# Properties predicted by machine learning

- CdIn$_4$As$_4$Se (space group R3m), sulfur in an interstitial position (S$_\text{i}$): an ML model of the study of a defect (r2SCAN+rVV10, against HSE06's band edges) (remark: further charges may be stable) mid-gap defect formation energy in the most favourable chemical-potential limit 1.93 eV
- In4GeS4 (space group Pa-3), Zr on In's site: an ML model of the study of a defect (r2SCAN, against HSE06's band edges, with one trapped carrier's self-interaction removed) (remark: further charges may be stable) mid-gap defect formation energy in the most favourable chemical-potential limit 1.30 eV
- Li3InO3 (space group R-3), interstitial B: an ML model of the study of a defect (r2SCAN+rVV10, against HSE06's band edges) (remark: further charges may be stable) mid-gap defect formation energy in the most favourable chemical-potential limit 2.43 eV
- Ge$_3$ZrO$_8$ (space group P3$_2$21), oxygen monovacancy (V$_\text{O}$), in the growth that favours it most: ML-r2SCAN with HSE06 band edges (remark: further charges may be stable) midgap formation energy 0.68 eV
- LiLa$_2$LuSi$_2$O$_8$F$_2$ (space group P$\bar{1}$), platinum substitutional on fluorine (Pt$_\text{F}$), in the growth that favours it most: ML-r2SCAN with HSE06 band edges (remark: further charges may be stable) midgap formation energy 2.72 eV
- Cs$_2$AgU$_2$S$_6$ (space group C2/m), antisite cesium on the silver sublattice (Cs$_\text{Ag}$), in the growth that favours it most: ML-r2SCAN with HSE06 band edges (remark: further charges may be stable) midgap formation energy 1.19 eV
- Sr$_3$As$_2$S$_6$ (space group C2/c), arsenic monovacancy (V$_\text{As}$), in the growth that favours it most: ML-r2SCAN with HSE06 band edges (remark: further charges may be stable) midgap formation energy 1.16 eV
- Ti$_2$As$_7$I (space group P2$_1$3), hydrogen in an interstitial position (H$_\text{i}$): an ML model of the study of a defect (r2SCAN, against HSE06's band edges) (remark: further charges may be stable) mid-gap defect formation energy in the most favourable chemical-potential limit 1.29 eV